This document contains no calculations or measurements, only machine-learned estimates of what each named method would give. Some random noise has been added.

Based on estimated r2SCAN+rVV10, the relaxed work of separation (cost per unit area of detaching the film, with the impurity on the more favourable face) for Li-ended γ-LiAlO2-type LiAlO2(101) coated with Pt(001), with O at a dose of 4.8e14 cm^-2 at the boundary (remark: this method failed a lab check: a work of adhesion's change between two substrates) is estimated at about 1.0 J/m².
The estimated r2SCAN data give the relaxed separation work (lower of the values for leaving the impurity on the film or on the substrate) for fluorite-type CeO2(111) covered first with 6.7e14 atoms/cm² of N and then with Pt(111) (remark: not checked against measurements) as 0.5 J/m2.
For Ta(110) deposited over 0.71 ML of O on C-ended Ti3AlC(111) (antiperovskite structure) (remark: this method has passed no lab check, and failed one on pairs that react), we find the estimated r2SCAN+rVV10 work of separation (relaxed, with the impurity staying on whichever surface gives the lower energy) to be about 3.66 J/m2.
This section concerns the interface between RuAl(110) and MgAl2O4(001) (spinel structure) containing H at 2/3 monolayer coverage (remark: not checked against measurements), whose relaxed work of separation (impurity left on the energetically preferred surface) in estimated r2SCAN is about 0.26 J/m2.
Note that the estimated r2SCAN+rVV10 relaxed film-substrate work of separation for Bi(0001) on NbO(110) (niobium monoxide structure) with 8.5 B atoms per square nanometre between them (remark: this method has passed no lab check, and failed one on pairs that react) is 1.3 J/m².
